- Zn$_6$Cu$_6$AgSn$_2$Au [P6$_3$mc]: ML-r²SCAN CIELAB lightness L* 87.6
- ZnIn$_5$Si$_2$ [Immm]: ML-r²SCAN CIELAB lightness L* 91.0
- Sr2Pd4YAl3 [P-4m2]: ML-r²SCAN CIELAB lightness L* 81.6
- Ga$_4$Sb$_3$S [I$\bar{4}$2m]: ML-r2SCAN+rVV10 CIELAB lightness L* 66.6
- HfCo$_2$Rh [P4/mmm]: ML-r²SCAN CIELAB lightness L* 80.3
- CuVCoPt [Pmmm]: ML-r²SCAN CIELAB lightness L* 83.3
- GeAl3 [Pmmn]: ML-r²SCAN CIELAB lightness L* 94.1
- Ti3Pt2Cu6 [R-3m]: ML-r²SCAN CIELAB lightness L* 77.2
- HfScV$_2$Ni$_2$ [Amm2]: ML-r²SCAN CIELAB lightness L* 80.7
- Cu2RuAu [Fm-3m]: ML-r²SCAN CIELAB lightness L* 84.6
- TiCoTe$_4$Ga [P4/mmm]: ML-r²SCAN CIELAB lightness L* 70.8
- Mn$_3$Al [Fm$\bar{3}$m]: ML-r²SCAN CIELAB lightness L* 67.7